Surrogate-model predictions

## hexagonal MoP (10-11)/cubic NaCl (100)
ML-estimated r²SCAN+rVV10 results
remark: this method failed a lab check: work of separation
interfacial work of separation: 0.44 J m⁻²

## cubic PtIn2 (111)/orthorhombic RuB2 (001)
ML-estimated r²SCAN+rVV10 results
interfacial work of separation: 2.38 J m⁻²

## Sn (100) deposited on fluorite-structured CdF2 (110)
ML-estimated r²SCAN+rVV10 results
remark: this method failed a lab check: a work of adhesion's change between two substrates
interfacial work of separation: 0.7 J m⁻²

## Fd-3m LuIr2(110) on Pm-3m NdHg(110)
ML-estimated r²SCAN+rVV10 results
interfacial work of separation: 3.47 J m⁻²

## orthorhombic CsCuO (110)/rhombohedral RbTmO2 (0001)
ML-estimated r²SCAN+rVV10 results
interfacial work of separation: 0.6 J m⁻²

## monoclinic Ba2ZnO3 (001)/tetragonal CdGeAs2 (100)
ML-estimated r²SCAN+rVV10 results
interfacial work of separation: 1.13 J m⁻²

## hexagonal SrTa4O11 (10-12)/cubic ZnTe (110)
ML-estimated r²SCAN+rVV10 results
interfacial work of separation: 0.79 J m⁻²

## orthorhombic Co2Si (101)/rhombohedral Sb (01-15)
ML-estimated r²SCAN+rVV10 results
interfacial work of separation: 2.23 J m⁻²

## CuPd (110) deposited on scheelite-structured CaMoO4 (112)
ML-estimated r²SCAN+rVV10 results
remark: this method failed a lab check: a work of adhesion's change between two substrates
interfacial work of separation: 0.78 J m⁻²

## P4132 Nb3Al2C(100) on Pm-3m CoAl(110)
ML-estimated r²SCAN+rVV10 results
interfacial work of separation: 3.66 J m⁻²

## tetragonal TiGa3 (112)/hexagonal ZrNi3 (10-10)
ML-estimated r²SCAN+rVV10 results
interfacial work of separation: 3.84 J m⁻²

## cubic Fe (110)/orthorhombic K2SO4 (100)
ML-estimated r²SCAN+rVV10 results
remark: this method failed a lab check: work of separation
interfacial work of separation: 0.27 J m⁻²

## orthorhombic AlGaN2 (110) [wurtzite (10-10)]/cubic CdTe (100)
ML-estimated r²SCAN+rVV10 results
interfacial work of separation: 0.7 J m⁻²

## tetragonal Sn (100)/tetragonal TiAl (101)
ML-estimated r²SCAN+rVV10 results
interfacial work of separation: 2.19 J m⁻²

## Zr(0001) on OsB2(210) (ruthenium diboride structure)
ML-estimated r²SCAN+rVV10 results
remark: this method has passed no lab check, and failed one on pairs that react
interfacial work of separation: 4.73 J m⁻²

## Sr (001) deposited on rhombohedral trifluoride-structured AlF3 (11−20)
ML-estimated r²SCAN+rVV10 results
remark: this method failed a lab check: a work of adhesion's change between two substrates
interfacial work of separation: 0.62 J m⁻²